Machine-learning estimates, not calculations

SiC, Sn_Si bound to a nearest-neighbour Si vacancy, q = -1, 4H by surrogate r2SCAN => energy barrier for diffusion (excluding formation) 3.75 eV
monoclinic ZrO2, 1NN complex of F at an interstitial site with an empty Zr lattice site by ML-HSE06 (remark: shallow levels aren't counted) => ε(-1/-3) referenced to the valence band edge 2.12 eV